{"formula": "Tl2Mn12Cd4CrAlSe18", "sg": "P1", "xc": "ML-r2SCAN", "G-modulus [GPa]": 11.9}
{"formula": "Ag2ZnSiS4", "sg": "I-4", "case": "Zn on Ag's site", "xc": "ML-r2SCAN with HSE06 band edges", "remark": "further charges may be stable", "charge-state transition level (+/0) referenced to the VBM [eV]": 2.75}
{"formula": "orthorhombic CaBrF", "sg": "Pna21", "xc": "ML-r2SCAN", "static dielectric constant ε0": 8.2}
{"formula": "rhombohedral CuSnI3", "sg": "R-3", "case": "interstitial hydrogen atom", "xc": "an ML model of the study of a defect (r2SCAN+rVV10, against HSE06's band edges, with one trapped carrier's self-interaction removed)", "remark": "further charges may be stable", "defect formation energy E_f (EF at midgap, most favorable chemical potentials) [eV]": 1.29}
{"formula": "fcc Ag(110)/L12 VIr3(111)", "xc": "ML-r2SCAN+rVV10", "remark": "this method failed a lab check", "separation work [J/m2]": 2.86}
{"formula": "triclinic Y4Zr2Ta2B12Mo", "sg": "P-1", "xc": "ML-r2SCAN", "G-modulus [GPa]": 167}
{"formula": "Zr3MoC4", "sg": "Pm-3m", "xc": "an ML model of the bands' velocities (r2SCAN, with PBEsol's spin-orbit correction)", "intraband plasma energy at the r2SCAN level [eV]": 4.14}
{"formula": "MgB2S4O16", "sg": "C2/c", "case": "(11-1) surface, from the bulk band edges", "xc": "ML-r2SCAN", "ionisation energy [eV]": 9.93}